Surrogate-model predictions

surrogate r²SCAN+rVV10 predicts that ScPt(110) grown on SiS2(100) (remark: this method failed a lab check: work of separation) has a work of separation of 0.47 J/m².

surrogate r²SCAN+rVV10 predicts that Fm-3m CdF2(110) on Cmcm La3TaO7(001) has a work of separation of 1.97 J/m².

surrogate r²SCAN+rVV10 gives Sr(001) deposited on rutile-structured IrO2(101) (remark: this method has passed no lab check, and failed one on pairs that react) a work of separation of 2.9 J/m².

surrogate r²SCAN+rVV10 predicts that F-43m GaAs(111)A on F-43m GaP(111)B has a work of separation of 2.51 J/m².

surrogate r²SCAN+rVV10 predicts that ZrSi(010) grown on rhombohedral MoS2(0001) (remark: this method failed a lab check: work of separation) has a work of separation of 0.41 J/m².

surrogate r²SCAN+rVV10 gives Ta3AlC2(0001) grown on CdTe(100) (remark: this method failed a lab check: work of separation) a work of separation of 2.09 J/m².

surrogate r²SCAN+rVV10 predicts that hexagonal MoS2(0001) grown on MgBr2(0001) has a work of separation of 0.21 J/m².

surrogate r²SCAN+rVV10 predicts that Bi2Ir2O7(100) grown on TaN(10-10) [P-6m2] has a work of separation of 1.3 J/m².